ScCoTlF6 (space group P312, No. 149) by ML-r2SCAN+U+rVV10 => estimated lowest direct bandgap 4.1 eV
V2ScBiO8 (space group P-3m1, No. 164) by ML-r2SCAN => density of states effective mass of holes 3.5 m0
HfNa2F6 (space group P-3m1, No. 164) by ML-r2SCAN => E_g (r2SCAN, no SOC) 8.0 eV
HfTl2CuAg2BiO7 (space group P1) by ML-PBE0 => estimated lowest direct bandgap 2.7 eV
RbSO2N4 (space group C2/c, No. 15) by ML-HSE06 => estimated lowest direct bandgap 3.2 eV
Ni2IrZr (space group P4/mmm, No. 123) by ML-r2SCAN => elastic constant C44 132 GPa
IrAg2Ba8 (space group Cmce, No. 64) by ML-r2SCAN+rVV10 => cohesive energy 3.0 eV/atom
Ca4P6N12S (space group I-43m, No. 217) by ML-r2SCAN => largest energy harvesting figure of merit e_31,f²/ε 16.5 GPa